ML-r2SCAN+rVV10 gives Zn4Hg4Po3Te2Se3 (P3_121) (temperature: 300) an isotope-pure κph at T = 300 K, averaged over directions (BTE, r2SCAN) of 0.60 W m⁻¹ K⁻¹.
ML-DFT (r2SCAN) gives the (001) surface of La3Ir4Fe4 (Immm) an E_ads(O) from r2SCAN of -2.00 eV.
an ML model of the study of a defect (r2SCAN, against HSE06's band edges, with one trapped carrier's self-interaction removed) gives a C dopant on an O site in AgAuSc2O4 (Pmmn) (remark: further charges may be stable) a defect formation energy for a midgap Fermi level, minimized over the allowed atomic chemical potentials of 8.12 eV.
ML-DFT (r2SCAN) predicts that Ni15AlGe4 (Cmmm) (remark: without LO-TO splitting) has a highest optical phonon frequency at Γ of 340 cm-1.